In place of calculations or measurements, all entries below give a machine-learned model's estimate of what the named method would yield. Some random noise has been added.

We report the ML-predicted HSE06 pair binding energy (isolated defects minus complex) for neutral defects for the (F_i–C_In) defect complex in zinc-blende InP as 0.7 eV.
With the ML-predicted r²SCAN functional, the relaxed interfacial work of separation for an interface holding N at a dose of 1.1e15 cm^-2 between TiN(001) and NiSi$_2$(110) (fluorite type) (remark: not checked against measurements) works out to 0.0 J/m^2.
Within the ML-predicted HSE06 approximation, the full dissociation energy (cost of separating the cluster into a vacancy and individual dopants, all neutral) for a vacancy decorated with one S and two P on adjacent substitutional sites in diamond-cubic Ge takes the value 4.91 eV.
The ML-predicted HSE06 functional places the association energy (isolated defects minus complex) for neutral defects for Co_Ge–O_i in zinc-blende SiGe (ordered alloy phase) at 0.4 eV.
For substitutional Mg on the Si site in the interfacial region of HfGe (FeB type)/Si(111) (remark: an idealized interface), ML-predicted r²SCAN gives the segregation energy (best interface site versus semiconductor bulk, negative values favour pile-up) as -3.25 eV.
The interfacial work of separation obtained with ML-predicted r²SCAN for In(101) on Al-terminated LiAlO$_2$(101) (γ-LiAlO2 type) with a sheet density of 7.2e14 Cl atoms per cm² between them (remark: not checked against measurements) is 1.16 J/m^2.
ML-predicted HSE06 puts the binding energy (neutral defects, positive if bound) for F on O's site next to interstitial S in HfO2 (Pca21) at 3.54 eV.
Question: For the carbon–iron complex (C_O–Fe_i) in bixbyite In2O3, what is the binding energy (positive if they attract) (between neutral defects) in ML-predicted HSE06? Answer: about 2.46 eV.
The ML-predicted r²SCAN data give the minimum segregation energy (interface minus semiconductor interior, at the most favourable site) for Ru$_2$Si on SiGe(100) with one In atom in place of a host Si atom at the interface (remark: an idealized interface) as -1.0 eV.
Property: interfacial work of separation; system: the RuAl(110)/WC-terminated W$_2$C(110) (ζ-Fe2N type) stack with Si at a coverage of 1/2 ML between the layers (remark: this method has passed no lab check, and failed one on pairs that react); ML-predicted r2SCAN+rVV10 value: 3.8 J/m^2.
ML-predicted r²SCAN relaxed work of separation (cost per unit area of detaching the film, with the impurity on the more favourable face) for the CuAu(101)/TaC(001) (rock salt type) interface with 12.6 atoms of S per square nanometre (remark: not checked against measurements): 0.7 J/m^2.
The predicted binding energy (positive if they attract) (between neutral defects) for an interstitial Cr atom next to an interstitial vanadium atom in zinc-blende ZnS (#216), using ML-predicted HSE06, is 3.1 eV.
